A machine-learned model estimated all of the following values to approximate the stated functional; they are not calculations or measurements. Some random noise has been added.

ML-predicted HSE06 pairing energy (isolated neutral defects minus neutral pair, positive if bound) for Si (Fd-3m) containing vanadium at an interstitial site and an interstitial Sc atom as nearest neighbours: 1.5 eV.
The ML-predicted r2SCAN interface segregation energy (referenced to the dopant inside the semiconductor, negative if the best interface site attracts it) for substitutional P on the Si site at the plane of contact between HfGa3 (relaxed from COD 1522705) and Si(110) (remark: an idealized interface) is -1.1 eV.
System: a substitutional Fe atom as a nearest neighbour of an interstitial N atom in Ge; functional: ML-predicted HSE06; pair binding energy (neutral charge states, negative if unbound): 1.9 eV.
The value we adopt for the ML-predicted HSE06 binding energy (energy released when two neutral defects form a neutral pair) of a defect pair in SiGe (F-43m) with one Ta atom in place of a host Si atom next to Na at a site normally held by Si is 1.6 eV.
The dopant segregation energy (positive if the dopant prefers the semiconductor interior to every interface site) obtained with ML-predicted r2SCAN for substitutional Se on the Ge site in the interfacial region of Yb (fcc)/Ge(110) (remark: an idealized interface) is -4.09 eV.
The interfacial segregation energy (energy at the preferred interface site, taking the semiconductor interior as zero) obtained with ML-predicted r2SCAN for a substitutional Mg atom sitting between the Cd film and the Si(111) surface (remark: an idealized interface) is -1.6 eV.
Within the ML-predicted HSE06 approximation, the pair stabilization energy (energy saved by combining two neutral defects into a neutral complex) for Se at a site normally held by O and interstitial Pt side by side in β-Ga2O3 takes the value -0.4 eV.
Entry for Au(111)/Ga2O3(11-20) (corundum structure) with a sheet density of 1.3e15 N atoms per cm² between film and substrate (remark: this method failed a lab check: a work of adhesion's change between two substrates): ML-predicted r2SCAN+rVV10 relaxed separation work = about 0.4 J/m2.
